Machine-learning estimates, not calculations

rhombohedral Ni3S2(10-11)/hexagonal MnAs(10-10) stack by estimated r2SCAN+rVV10 => ideal work of separation (W_sep) 1.04 J/m2
3C-Ag(111)/tetragonal Ca4As2O(001) stack by estimated r2SCAN+rVV10 (remark: this method failed a lab check: work of separation) => ideal work of separation (W_sep) 1 J/m2
cubic K2O(110)/monoclinic BaBiO3(010) stack by estimated r2SCAN+rVV10 => ideal work of separation (W_sep) 0.69 J/m2
tetragonal V8N(100)/cubic LuNiSb(110) stack by estimated r2SCAN+rVV10 (remark: this method failed a lab check: work of separation) => ideal work of separation (W_sep) 3.63 J/m2